Surrogate-model predictions

With ML-r²SCAN+rVV10, we obtain for rhombohedral Zr3O(10-11) covered by tetragonal FePt(001) an ideal work of separation (W_sep) of 4.31 J/m2.